ML-r2SCAN+rVV10 gives P4/mbm YB4(110) on P-3m1 CaMg2Sb2(0001), fit 2 (remark: this method failed a lab check) an interface separation energy of 1.91 J/m^2. ML-r2SCAN+rVV10 predicts that a film of ZnGa₂O₄(110) on cubic TaN(100), coincidence cell 2 (remark: this method failed a lab check) has an interface separation energy of 2.27 J/m^2. ML-r2SCAN gives AcNbO4 (Cmc21) a modulus of rigidity (G) of 59 GPa. ML-r2SCAN predicts that amorphous Ge20P56Te24 (remark: a learned potential made the glass) has a low-frequency dielectric constant of 18.6. ML-r2SCAN+rVV10 predicts that a-Nb₀.₃₈Zr₀.₃₇La₀.₂₅O₂.₀₆ (remark: a learned potential made the glass) has a mass per unit volume of 5.41 g/cm3. ML-r2SCAN+rVV10 with HSE06 band edges gives the Na₄OI₂(001)/SrNiF₆(112̄0) heterojunction a valence band offset ΔEv (positive if lower in SrNiF₆) of 3.04 eV. ML-r2SCAN+rVV10 gives a neutral vacancy on the rubidium sublattice (V_Rb) in K₂P₂Rb₂Zn (R3̄m) (Rb-rich regime) a ΔEf of 1.78 eV. ML-r2SCAN+rVV10 gives the (101̄4) surface plane of NRhZr₂ (R3̄m) a work function φ of 3.47 eV. ML-HSE06 predicts that a-Ta₀.₃₂Te₀.₃₂Mg₀.₂₈Sc₀.₀₈O₁.₈₄ (remark: a learned potential made the glass) has a predicted gap with tail states of 4.19 eV. ML-r2SCAN predicts that BaO₇P₂Pt (Pmm2) has a static k value of 6.9. ML-r2SCAN gives Fe₁₆Ti₃W₄Zr (F4̄3m) a predicted bandgap of 0.00 eV. ML-r2SCAN and r2SCAN+rVV10 predicts that BaBr₂I₂Zn (P4₂/n) has a static k value of 7.7. ML-r2SCAN+rVV10 gives amorphous silicon strontium oxynitride (Si₀.₈₄Sr₀.₁₆O₀.₈₈₂N₀.₆₃₉) (remark: a learned potential made the glass) a formation energy E_f of -2.18 eV/atom. ML-r2SCAN+rVV10 gives Cl₄FrSb (C2/m) a hole effective mass of 3.18 m₀. ML-r2SCAN+rVV10 predicts that Na(110) on Li₂SiO₃(100) (remark: this method failed a lab check) has a work of interfacial separation per unit area of 0.26 J/m^2. ML-r2SCAN predicts that PtIn3 (P21/m) has a ΔEf of -0.39 eV/atom. ML-r2SCAN with hybrid band edges gives amorphous In0.6Ga0.4O1.09N0.27 on Si3Ge (remark: a learned potential made the glass; this method failed a lab check) a conduction band offset ΔEc (positive if lower in Si₃Ge) of -1.08 eV. ML-r2SCAN+rVV10 predicts that Pu4Cu3AgSn4S12 (P1) has an electron band mass of 14.8 m₀. ML-r2SCAN with HSE06's shift gives a-Hf₀.₆₈Ge₀.₁₄Al₀.₁Ca₀.₀₈O₁.₈₇ (remark: a learned potential made the glass; this method failed a lab check) a predicted Tauc-plot optical bandgap of 5.42 eV. ML-r2SCAN gives a neutral vacancy on the titanium sublattice (V_Ti) in CaNa₂O₁₀Si₃Ti (P1) (Ti-rich regime) a ΔEf of 15.53 eV. ML-HSE06 predicts that CeCrF₈Na₂ (P1̄) has a predicted bandgap of 3.65 eV. ML-r2SCAN with HSE06 band edges predicts that the β-Ga₂O₃(2̄01)/TiNi interface (remark: this method failed a lab check) has a φBn of -0.29 eV. ML-r2SCAN+rVV10 gives a film of Co₂MnGa(110) on SrTiO₃(110) (remark: this method failed a lab check) an interface separation energy of 1.41 J/m^2. ML-r2SCAN gives In₄MgSc₄Ta (P1) a compression modulus of 74 GPa. ML-r2SCAN on a learned potential's paths predicts that Baᵢ diffusion in BaO (Fm3̄m) (ion charge: 2, path: the easiest) has a migration energy barrier of 0.25 eV. ML-HSE06 + SOC gives GaAs0.75P0.25/In0.5625Ga0.4375As on GaSb(110) (remark: this method failed a lab check) a valence band offset ΔEv (positive if lower in In₀.₅₆₂₅Ga₀.₄₃₇₅As) of 0.13 eV. ML-r2SCAN predicts that Ag₂CaZn₃ (P6/mmm) has a predicted bandgap of 0.00 eV. ML-r2SCAN predicts that the (021) surface of YRhZn (Cmcm) has a work function φ of 3.15 eV. ML-HSE06 predicts that BiO₆PSn (P6̄c2) has an electronic part of the relative permittivity (εel) of 4.05. ML-r2SCAN gives amorphous Ta46La23Y19Hf12 oxide (remark: a learned potential made the glass) a low-frequency dielectric constant of 20.3. ML-r2SCAN predicts that a-Si₀.₈₉Nb₀.₁₁ (remark: a learned potential made the glass) has a formation energy E_f of 0.23 eV/atom. ML-r2SCAN predicts that AuBa₃IrTa₅W₄ (P3̄m1) has an electron-phonon resistivity at 300 K of 47 μΩ·cm.